Estimated by a model fitted to DFT

Li on La's site next to interstitial K in rhombohedral perovskite LaAlO3 was studied in surrogate HSE06 (remark: shallow levels aren't counted), where its 0/-1 ionization level above the VBM equals 0.68 eV.
Within ML-estimated HSE06, interstitial K next to interstitial vanadium (V, which isn't a vacancy) in wurtzite ZnO (P63mc) (remark: shallow levels aren't counted) is found to have a (1+/2+) thermodynamic transition level above the valence band edge of 2.5 eV.
As on Ge's site next to interstitial Na in germanium was studied in surrogate HSE06 (remark: shallow levels aren't counted), where its (+2/0) level measured from the valence band maximum equals 0.54 eV.
Sb on Si's site next to Sc on Si's site in α-quartz SiO2 was studied in ML-estimated HSE06 (remark: shallow levels aren't counted), where its energy of the +1/0 transition above the valence band top equals 0.73 eV.
Within estimated HSE06, the nearest-neighbour configuration of the B-on-Al substitution and W substituting for Al in alpha-Al2O3 (R-3c) (remark: shallow levels aren't counted) is found to have a transition level above valence band (-1/-2) of 7.07 eV.
The Al-on-Sc substitution immediately neighbouring the Be interstitial in bixbyite Sc2O3 was studied in ML-estimated HSE06 (remark: shallow levels aren't counted), where its transition level above valence band (0/-1) equals 5.55 eV.
As substituting for O adjacent to K at a site normally held by Sn in α-SnO (P4/nmm) was studied in ML-HSE06 (remark: shallow levels aren't counted), where its transition level for 0/-1 relative to the VBM equals 0.39 eV.
Substitutional S on the O sublattice next to a F atom at an interstitial site in argutite (GeO2) was studied in ML-HSE06 (remark: shallow levels aren't counted), where its E(+1/-1) − E_VBM equals 1.72 eV.
The nearest-neighbour pair of an interstitial Cu atom and Te substituting for Si in silicon was studied in ML-estimated HSE06 (remark: shallow levels aren't counted), where its +1/0 charge-state transition energy above the VBM equals 1.01 eV.
Within ML-estimated HSE06, interstitial K next to interstitial O in hexagonal GaN (remark: shallow levels aren't counted) is found to have a location of ε(+1/-1) above the valence band edge of 2.15 eV.
The F_i-Fe_i pair in bixbyite In2O3 (Ia-3) was studied in surrogate HSE06 (remark: shallow levels aren't counted), where its +2/+1 level, VBM-referenced equals 0.96 eV.
Al on Si's site next to interstitial Mn in hafnon, HfSiO4 was studied in ML-estimated HSE06 (remark: shallow levels aren't counted), where its ε(-1/-2) referenced to the valence band edge equals 6.28 eV.
Within ML-HSE06, substitutional Cu on the C site adjacent to P substituting for C in 4H-SiC (remark: shallow levels aren't counted) is found to have a position of the -1/-2 level above the VBM of 2.4 eV.
Zn occupying one Ga site with an interstitial Be atom as its nearest neighbour in β-Ga2O3 was studied in surrogate HSE06 (remark: shallow levels aren't counted), where its +2/+1 level relative to the VBM equals 0.16 eV.
Ge substituting for Zr paired with Si on the Zr site in baddeleyite (ZrO2) was studied in ML-HSE06 (remark: shallow levels aren't counted), where its transition level above valence band (-2/-3) equals 5.18 eV.
Within surrogate HSE06, one Mg atom in place of a host In atom in the first coordination shell of the W-on-In substitution in crystalline InGaZnO4, with Ga and Zn ordered in rows (remark: shallow levels aren't counted) is found to have a transition level above valence band (+2/+1) of 2.4 eV.
Within ML-predicted HSE06 hybrid DFT, a substitutional aluminum impurity at the hafnium site neighboring vanadium at an interstitial site in monoclinic hafnia (#14) (remark: shallow levels aren't counted) is found to have a (-/2-) level relative to the valence band maximum of 5.25 eV.
A Ga atom occupying an As site next to Mn on the Ga site in zinc-blende GaAs was studied in surrogate HSE06 (remark: shallow levels aren't counted), where its position of the +1/0 level above the VBM equals 0.12 eV.
Within ML-estimated HSE06, Fe on W's site next to interstitial vanadium (V, which isn't a vacancy) in 2H-WSe2 (P63/mmc) (remark: shallow levels aren't counted) is found to have a (+2/0) thermodynamic transition level above the valence band edge of 0.23 eV.
Within ML-estimated HSE06, the O_Hf substitutional defect and Ag at a site normally held by Zr side by side in Hf0.5Zr0.5O2 in hafnia's polar orthorhombic form, with Hf and Zr in alternate (001) planes (remark: shallow levels aren't counted) is found to have a -1/-2 thermodynamic level (from VBM) of 1.79 eV.
Within ML-predicted HSE06, Ge on Al's site next to Sn on Al's site in wurtzite AlN (P63mc) (remark: shallow levels aren't counted) is found to have a transition level above valence band (0/-2) of 4.92 eV.
A nearest-neighbor pair of a sodium interstitial and tantalum in place of one boron atom in h-BN (P63/mmc) was studied in estimated HSE06 (remark: shallow levels aren't counted), where its ε(+1/0) − E_V equals 3.7 eV.
The nearest-neighbour configuration of the C interstitial and the Zn_Si substitutional defect in β-Si3N4 was studied in ML-predicted HSE06 (remark: shallow levels aren't counted), where its ε(+2/+1) referenced to the valence band edge equals 0.06 eV.
A complex of Be at a W site and Mg substituting for W in bulk 2H-WS2 was studied in ML-predicted HSE06 (remark: shallow levels aren't counted), where its transition level above valence band (-2/-3) equals 1.1 eV.
Ge on the Mg sublattice with one H atom in an interstitial position as its nearest neighbour in MgO (Fm-3m) was studied in surrogate HSE06 (remark: shallow levels aren't counted), where its thermodynamic charge transition level (+1/-1) from the valence band equals 4.93 eV.
N at an interstitial site in the first coordination shell of one Cu atom in an interstitial position in fluorite CeO2 was studied in ML-HSE06 (remark: shallow levels aren't counted), where its (+1/0) level measured from the valence band maximum equals 2.05 eV.
Te at a site normally held by O with C occupying one O site as its nearest neighbour in hexagonal La2O3 was studied in ML-HSE06 (remark: shallow levels aren't counted), where its +2/0 thermodynamic level (from VBM) equals 3.01 eV.
Within ML-predicted HSE06, the first-neighbour pair formed by one Cu atom in an interstitial position and F at an interstitial site in wurtzite BeO (remark: shallow levels aren't counted) is found to have a 0/-2 charge-state transition energy above the VBM of 7.89 eV.
Within ML-predicted HSE06, I on As's site next to Ta on Ga's site in In0.5Ga0.5As, with In and Ga in alternate (001) planes (the real alloy is mostly random) (remark: shallow levels aren't counted) is found to have a transition level for +2/+1 relative to the VBM of 0.59 eV.
Mg substituting for Sr beside a B atom occupying a Sr site in tetragonal SrTiO3 (I4/mcm) was studied in surrogate HSE06 (remark: shallow levels aren't counted), where its ε(+2/+1) referenced to the valence band edge equals 0.38 eV.
Mn at an Y site paired with Nb replacing an Y atom in bixbyite Y2O3 was studied in ML-predicted HSE06 (remark: shallow levels aren't counted), where its (+3/+2) level measured from the valence band maximum equals 1.22 eV.
The Be_B-Mg_B pair in cubic BAs (F-43m) was studied in ML-HSE06 (remark: shallow levels aren't counted), where its transition level above valence band (-1/-2) equals 0.5 eV.